Machine-learning estimates, not calculations

compound & space group & case & method & remark & result \\
\hline
beta-Si3N4 & P63/m & Na_Si substitutional defect as a nearest neighbour of the Hf-on-Si substitution & surrogate HSE06 & - & fixed-charge binding energy for Hf_Si(0) + Na_Si(-3) → Hf_Si–Na_Si(-3) 0.34 eV \\
monoclinic ZrO2 & P21/c & Cl_O substitutional defect and Cr at an interstitial site side by side & surrogate HSE06 & - & stabilization energy of the pair in Cl_O(+1) + Cr_i(+2) → Cl_O–Cr_i(+3) -0.2 eV \\
wurtzite AlN & P63mc & 1NN complex of Mn substituting for Al with Ti substituting for Al & ML-estimated HSE06 & - & pair binding energy at total charge +1 0.17 eV \\
zinc-blende ZnS & - & As on the Zn site next to Ge replacing a Zn atom & ML-predicted HSE06 & - & binding energy (positive if they attract) (As_Zn(-1) + Ge_Zn(0) → As_Zn–Ge_Zn(-1)) 0.39 eV \\
diamond cubic Si & - & Ag_Si-P_Si pair & ML-estimated HSE06 & shallow levels aren't counted & location of ε(0/-1) above the valence band edge 0.85 eV \\
rock-salt TiC & - & Zn_Ti–V_Ti complex & surrogate r2SCAN & - & long-range migration barrier 4.83 eV \\
HfO2 & Pca21 & W_Hf-H_i complex & ML-predicted HSE06 & shallow levels aren't counted & energy of the +2/+1 transition below the conduction band bottom 2.78 eV \\
4H-SiC & - & O_Si–V_Si pair in charge state -2 & ML-predicted r2SCAN & - & migration enthalpy 5.15 eV \\
MgO & Fm-3m & interstitial Na and substitutional F on the O site side by side & ML-HSE06 & shallow levels aren't counted & (+2/0) level measured from the valence band maximum 6.13 eV \\
bixbyite Y2O3 & - & nearest-neighbor pair of S replacing an O atom and Li at an Y site & ML-predicted HSE06 & - & binding energy (attraction positive) for Li_Y(-2) + S_O(+2) → Li_Y–S_O(0) 2.78 eV \\
zinc-blende InP & - & nearest-neighbour configuration of Ge occupying one In site and one Si atom in place of a host P atom & ML-predicted HSE06 & - & binding energy (Fermi level at mid-gap) 0.7 eV \\
bulk 2H-MoS2 & - & complex of Ga occupying one Mo site and the P-on-S substitution at nearest-neighbour separation & surrogate HSE06 & shallow levels aren't counted & transition level for 0/-1 relative to the VBM 0.23 eV \\
BN & F-43m & single As atom replacing B as a nearest neighbour of substitutional Hf on the B site & ML-HSE06 & - & binding energy of the pair in charge state 0 1.19 eV \\
Hf0.5Zr0.5O2 in hafnia's polar orthorhombic form, with Hf and Zr in alternate (001) planes & - & C_Hf-Sr_Hf pair & surrogate HSE06 & shallow levels aren't counted & -2/-4 level, VBM-referenced 4.73 eV \\
Si2N2O & Cmc21 & Be_Si-H_i pair & ML-predicted HSE06 & - & binding energy (attraction positive) for Be_Si(-2) + H_i(+1) → Be_Si–H_i(-1) 2.84 eV \\
α-quartz SiO2 & - & first-neighbour pair formed by an interstitial Na atom and the Mg_Si substitutional defect & ML-estimated HSE06 & - & fixed-charge binding energy (q = +2) 0.1 eV \\
zinc-blende ZnTe & - & Re_Zn-V_Zn complex & ML-predicted HSE06 & - & binding energy (positive if they attract) (between neutral defects) 1.32 eV \\
β-Ga2O3 & - & substitutional Re on the Ga site as a nearest neighbour of the La-on-Ga substitution & estimated HSE06 & - & pair binding energy at total charge +2 0.12 eV \\
cubic diamond (C) & - & interstitial K adjacent to the Sn_C substitutional defect & surrogate HSE06 & - & binding energy for all-neutral constituents -0.07 eV \\
hexagonal La2O3 & P-3m1 & C on La's site next to Hf on La's site & ML-predicted HSE06 & - & stabilization energy of the pair in C_La(-5) + Hf_La(0) → C_La–Hf_La(-5) 1.02 eV \\
corundum (Al2O3) & - & Cu occupying one Al site adjacent to a single O interstitial & estimated HSE06 & shallow levels aren't counted & location of ε(-2/-4) above the valence band edge 4.92 eV \\
GaSb & - & interstitial Ti atom, q = 0, zinc-blende & ML-predicted r2SCAN & - & energy barrier for diffusion (excluding formation) 1.21 eV \\
orthorhombic NiSi & - & vacancy-mediated Co_Si (V_Si partner) & ML-predicted r2SCAN & - & hopping barrier for long-range diffusion 1.77 eV \\
hafnon, HfSiO4 & - & substitutional F on the O site directly beside the Be_Hf substitutional defect & estimated HSE06 & shallow levels aren't counted & transition level above valence band (+1/-1) 0.89 eV \\